{"formula": "Y2AuCu7", "sg": "P-4m2", "xc": "ML-DFT-r2SCAN", "solar absorptance α_s (opaque) [%]": 30.4}
{"formula": "FeAlGe2O7", "sg": "P-1", "case": "evaluated at temperature T = 300 K", "xc": "ML-r²SCAN+U", "four-phonon share of heat-carrying phonon scattering in per cent": 4.19}
{"formula": "CoZr6W", "sg": "P4/mmm", "xc": "ML-DFT-r2SCAN", "interband imaginary permittivity ε″ at 1 eV": 43.9}
{"formula": "Y2Hf2MoN3(0 0 1)", "sg": "Immm", "xc": "ML-DFT-r2SCAN", "isotropic part of the surface stress tensor (positive for tension) [N/m]": 2.46}
{"formula": "ScSn7SbP7Au4", "sg": "P3", "xc": "ML-DFT-r2SCAN", "average speed of sound [km s⁻¹]": 2.34}
{"formula": "B-terminated HfB2(0001) covered by Co(0001)", "xc": "ML-r²SCAN+rVV10", "remark": "this method failed a lab check", "adhesion energy W_ad (capped at twice the metal's surface energy) [J m-2]": 5.0}
{"formula": "Sr4SiIr", "sg": "P4/mmm", "xc": "ML-DFT-r2SCAN", "average speed of sound [km s⁻¹]": 1.99}
{"formula": "LiRuO3", "sg": "R3c", "xc": "ML-DFT-r2SCAN", "dE_g/dP [meV/GPa]": -5}